Estimated by a model fitted to DFT

With ML-estimated r²SCAN+rVV10, we obtain for KI (110) [Fm-3m] deposited on GeO2 (10-11) [P3121] a work of separation of 0.6 J/m².
With ML-estimated r²SCAN+rVV10, we obtain for MoP (10-10) [P-6m2] deposited on NaHF2 (01-12) [R-3m] (remark: this method failed a lab check: work of separation) a work of separation of 0.2 J/m².
Calculations on Cd (0001) [P63/mmc] deposited on BaTe (100) [Fm-3m] with ML-estimated r²SCAN+rVV10 (remark: this method failed a lab check: work of separation) yield a work of separation of 0.6 J/m².
Calculations on Pm-3m VTc(100) on P63/m Nb3S4(10-10) with ML-estimated r²SCAN+rVV10 yield a work of separation of 2.8 J/m².
With ML-estimated r²SCAN+rVV10, we obtain for Pm-3m NiAl(110) on P6/mmm YSi2(10-10) a work of separation of 2.4 J/m².
Calculations on Pm-3m MgPd(100) on Cmc21 K2S3(010) with ML-estimated r²SCAN+rVV10 (remark: this method failed a lab check: work of separation) yield a work of separation of 1.5 J/m².
With ML-estimated r²SCAN+rVV10, we obtain for P63/mmc Mg(10-10) on P6/mmm YSi2(10-11) a work of separation of 1.5 J/m².
With ML-estimated r²SCAN+rVV10, we obtain for the Ca (001)/SrMoO3 (110) interface (remark: this method has passed no lab check, and failed one on pairs that react) a work of separation of 1.7 J/m².
Calculations on RbO (011) [Immm] deposited on BaI2 (001) [Pnma] with ML-estimated r²SCAN+rVV10 yield a work of separation of 0.4 J/m².
With ML-estimated r²SCAN+rVV10, we obtain for the Be (0001)/TiO2-terminated BaTiO3 (001) interface (remark: this method failed a lab check: a work of adhesion's change between two substrates) a work of separation of 1.3 J/m².
Calculations on W2B (001) [I4/mcm] deposited on RuGa2 (001) [Fddd] with ML-estimated r²SCAN+rVV10 (remark: this method failed a lab check: work of separation) yield a work of separation of 4.6 J/m².
Calculations on P63/mmc Ho(0001) on Im-3m V(111) with ML-estimated r²SCAN+rVV10 yield a work of separation of 3.4 J/m².
With ML-estimated r²SCAN+rVV10, we obtain for P4/mmm MnPd(001) on Fm-3m Ag(111) a work of separation of 2.5 J/m².
With ML-estimated r²SCAN+rVV10, we obtain for I-42d CdSnAs2(100) on F-43m InAs(100) a work of separation of 1.4 J/m².
With ML-estimated r²SCAN+rVV10, we obtain for Ta3B2 (111) [P4/mbm] deposited on TaRu (110) [P4/mmm] a work of separation of 5.1 J/m².
With ML-estimated r²SCAN+rVV10, we obtain for AgI (100) [F-43m] deposited on AlTaO4 (010) [Pbcn] a work of separation of 0.5 J/m².
With ML-estimated r²SCAN+rVV10, we obtain for Pd (111) [Fm-3m] deposited on Th (111) [Fm-3m] a work of separation of 4.7 J/m².
With ML-estimated r²SCAN+rVV10, we obtain for Sr2Ru3O10 (10-1) [C2/m] deposited on CaCN2 (11-20) [R-3m] (remark: this method failed a lab check: work of separation) a work of separation of 1.1 J/m².
With ML-estimated r²SCAN+rVV10, we obtain for Fm-3m YH2(110) on R-3m PdCoO2(0001) a work of separation of 4.4 J/m².
Calculations on R-3m RbLuO2(10-14) on F-43m AlP(111)A with ML-estimated r²SCAN+rVV10 yield a work of separation of 1.2 J/m².
Calculations on AgI (100) [F-43m] deposited on Ca4As2O (001) [I4/mmm] with ML-estimated r²SCAN+rVV10 yield a work of separation of 0.8 J/m².
Calculations on I4/mcm TiSb2(101) on R-3m LaCuO2(11-20) with ML-estimated r²SCAN+rVV10 (remark: this method failed a lab check: work of separation) yield a work of separation of 1.1 J/m².
With ML-estimated r²SCAN+rVV10, we obtain for Pm-3m FeCo(110) on I-4 ZnIn2Se4(100) (remark: this method failed a lab check: work of separation) a work of separation of 1.5 J/m².
Calculations on PdCoO2 (0001) [R-3m] deposited on ZrB2 (11-20) [P6/mmm] with ML-estimated r²SCAN+rVV10 yield a work of separation of 5.3 J/m².